Neural-network predictions for materials that may not exist (not calculations).

Task: estimate the ML-r2SCAN+rVV10 result for HgAgBiS3 [P21] (at 300 K).
Answer: lattice thermal conductivity without isotope scattering 0.47 W/m·K

Task: estimate the ML-r²SCAN result for ZnIn2HfN4 [Pmn21] (temperature: 300).
Answer: average LTC at room temperature excluding isotope scattering, from r2SCAN Boltzmann transport calculations 36 W/m·K